ML-r2SCAN meta-GGA gives crystalline TaTiN2 on an a-HfO2 substrate, interfacial oxygen 2 nm⁻² (remark: a learned potential made the glass; this method failed a lab check) an effective work function of 4.17 eV.